Surrogate-model predictions

Calculations on interstitial Si diffusion in polar orthorhombic hafnium dioxide (charge state +2) with ML-predicted DFT (r2SCAN) yield a migration barrier of 1.81 eV.
With estimated DFT (r2SCAN), we obtain for interstitial Fe diffusion in zircon-type hafnium orthosilicate (charge state +4) a migration barrier of 0.9 eV.